CsNa(NH₂)₂ in P6₂22
functional: ML-r2SCAN
mean longitudinal polar phonon: 33.4 meV

Ir₄FeGa₅ in P4/mmm
functional: ML-r2SCAN
lowest plasma frequency: 3.39 eV

Pd2Sn5 in R-3m
functional: ML-r2SCAN
density: 8.20 g/cm³

V₆Fe₃Cu₃Pt₆N₈ in P4/nmm
functional: ML-r2SCAN
unscreened plasma energy of free electrons: 3.24 eV